Crystal; Method; Remark; Work of separation [J/m²]
KAs(001) [P212121] on a titanium dioxide (100) [P42/mnm] substrate; ML-r²SCAN+rVV10; this method failed a lab check; 0.56